A machine-learned model estimated all of the following values to approximate the stated functional; they are not calculations or measurements. Some random noise has been added.

The estimated HSE06 number for the binding energy Eb (neutral pair from neutral constituents, positive = bound) of Pt on Si's site next to Sb on Si's site in zinc-blende SiGe (F-43m, an ordered alloy) is 1.2 eV.
Within the estimated HSE06 approximation, the pair binding energy (neutral pair from neutral constituents, positive if bound) for the hydrogen–nitrogen complex (H_Si–N_Si) in zinc-blende Si0.5Ge0.5 (F-43m, ordered alloy structure) takes the value 1.0 eV.
The value we adopt for the estimated HSE06 association energy for neutral defects (positive if bound) of an In–Zn defect pair (In_Si–Zn_Ge) in zinc-blende Si0.5Ge0.5 (long-range-ordered alloy) is 0.3 eV.
For Co_i–La_Si in Si (silicon), the binding energy (positive if they attract) (between neutral defects) at the estimated HSE06 level of theory is 2.0 eV.
For a F_Si-Y_Ge pair in zinc blende Si0.5Ge0.5 (alloy with ordered site occupancy), the Eb (neutral defects, positive = bound) expected from estimated HSE06 is 4.25 eV.
The short answer is that the estimated HSE06 binding energy (positive if they attract) (between neutral defects) for a defect pair of F on the Ge site and the Mn interstitial in zinc-blende Si0.5Ge0.5 (F-43m, an ordered alloy) is 2.4 eV.
In this work, the complex binding energy (neutral defects, isolated defects minus complex) for W on a lattice site complexed with Ge on a lattice site in silicon at the estimated HSE06 level is about 0.1 eV.
Estimated HSE06 | the Y_{Ge}-B_{i} associate in diamond-cubic Ge (Fd-3m, No. 227) | binding energy (positive if they attract) (between neutral defects) | about 3.3 eV
At the estimated HSE06 level, the binding energy of the complex (> 0 is attractive) for neutral pair from neutral constituents for the Al<sub>Si</sub>–Ru<sub>Si</sub> pair in elemental silicon is 0.08 eV.
In this work, the interstitial detachment energy (cost of moving the added interstitial far from the cluster, all species neutral) for Na at an interstitial site attached to a dopant-vacancy complex of composition N3V in diamond-cubic Ge (Fd-3m) at the estimated HSE06 level is 3.39 eV.
At the estimated HSE06 level, the binding energy (positive if they attract) (between neutral defects) for the Zn-Ba pair (Zn_i–Ba_Si) in zinc blende Si0.5Ge0.5 (an ordered alloy) is 2.65 eV.
Using estimated HSE06, we find that the trapping energy (energy released when the neutral cluster binds one more neutral interstitial) for an extra F atom between lattice sites bound to a vacancy with three C on neighbouring lattice sites in elemental silicon is 3.55 eV.
Note that the estimated HSE06 pairing energy (neutral defects, positive = bound) for the (Sn_{Ge} + Co_{Ge}) complex in diamond-cubic Ge is -0.1 eV.
Estimated HSE06 | the ruthenium-platinum pair (Ru(i)–Pt(Ge)) in zinc blende Si0.5Ge0.5 (ordered alloy) | binding energy (positive if they attract) (between neutral defects) | 1.9 eV
For reference, the estimated HSE06 E<sub>b</sub> for neutral defects (positive = bound) for a substitutional Au impurity next to a substitutional Cd impurity (Au<sub>Ge</sub>–Cd<sub>Ge</sub>) in α-Ge is 0.89 eV.
